Learned estimates of DFT results for materials that may not exist (not simulated directly)

## I4/mmm Ca2ZnN2(001) on P41212 TeO2(100)
ML-r2SCAN+rVV10 with HSE06 band edges results
valence offset (film less substrate): 2.3 eV

## PtCoO2(01-12) [R-3m] on Na2O(110) [Fm-3m], lattice match 3
ML-r2SCAN+rVV10 with HSE06 band edges results
remark: this method failed a lab check
electron barrier: 1.3 eV

## CuSi4H4O4·H2O (P-1)
ML-hybrid DFT (HSE06) results
estimated band gap: 4.0 eV

## film of Be(0001) [P63/mmc] on InSe(0001) [P63/mmc]
ML-r2SCAN+rVV10 results
remark: this method failed a lab check
work of separation: 0.2 J/m²

## Li3AlGeP18 (Pnma)
ML-DFT (r2SCAN) results
mean electron effective mass: 0.9 m_e

## Sr2AuZn2 (Amm2)
ML-DFT (r2SCAN) results
bulk modulus: 38 GPa

## Tm2TeS2 (Immm)
ML-r2SCAN+rVV10 results
bulk modulus: 53 GPa

## a-Ga63As28Ge9
an ML model of a learned potential results
density: 4.8 g/cm³

## HfTiZn2B2 (P-43n)
ML-DFT (r2SCAN) results
estimated band gap: 0.0 eV

## crystalline MoVN2 gate on amorphous Al2O3, with 7 O/nm² at the interface
ML-DFT (r2SCAN) results
remark: a learned potential made the glass; this method failed a lab check
effective work function: 6.1 eV

## Ba3La2Sn5O16 (P21), Ba diffusion via vacancies, ion charge: 2, path: the easiest
ML-HSE06 on a learned potential's paths results
migration barrier: 3.0 eV

## Cu2SbPPt2 (P-1)
ML-hybrid DFT (HSE06) results
estimated band gap: 0.0 eV